The following values are all machine-learning estimates of the named functional's results, rather than calculations or measurements. Some random noise has been added.

Here the dopant segregation energy (positive if the dopant prefers the semiconductor interior to every interface site) for an interstitial N atom placed at the amorphous In0.8Nb0.2O1.7-on-Si(001) interface (remark: an idealized interface; a learned potential made the glass) is given by estimated r2SCAN as -2.0 eV.
Evaluating the interface segregation energy for Zn on a host lattice site where V2H (relaxed from COD 2300580) meets Si(001) (remark: an idealized interface) with estimated r2SCAN gives -1.7 eV.
The estimated r2SCAN functional places the segregation energy (best interface site versus semiconductor bulk, negative values favour pile-up) for the In_Si substitutional defect at the junction of VGe2 and SiGe(001) (remark: an idealized interface) at -1.06 eV.
Evaluating the interface segregation energy (referenced to the dopant inside the semiconductor, negative if the best interface site attracts it) for a single Ru interstitial in the interfacial region of ScSi/Si(111) (remark: an idealized interface) with estimated r2SCAN gives about -2.3 eV.
Checked the estimated r2SCAN interfacial segregation energy for one Ta atom in an interstitial position where Ta2AlC meets Si(001) (remark: an idealized interface) and got -2.4 eV.
The segregation energy (final minus initial energy as the dopant leaves the semiconductor interior for the best interface site) obtained with estimated r2SCAN for W at an interstitial site in the interfacial region of La/Si(110) (remark: an idealized interface) is -2.5 eV.
As for substitutional Sn at the interface that SiGe(110) forms with Ir2Si (Co2Si type) (remark: an idealized interface), the segregation energy (energy change on moving the dopant from inside the semiconductor to its most stable interface site) with estimated r2SCAN comes out at -0.2 eV.
For a system consisting of B occupying one Si site at the interface between HfGe and Si(110) (remark: an idealized interface), the estimated r2SCAN segregation energy per atom (most stable interface position minus a position inside the semiconductor) is about -1.7 eV.
